Neural-network predictions for real and hypothetical materials (not first-principles results).

Li2PtO2 (Immm), oxygen monovacancy by ML-HSE (remark: further charges may be stable) -> transition level above valence band (+1/0) 0.47 eV
orthorhombic scandium tungstate, substitutional chlorine impurity at the oxygen site by ML-HSE (remark: further charges may be stable) -> transition level above valence band (+1/0) 4.18 eV